Calculated results with some random noise added

When the Y_Hf-Zr_Hf complex in monoclinic HfO2 in P21/c is calculated with approximate HSE06, the 0/-1 level relative to the VBM is 0.44 eV.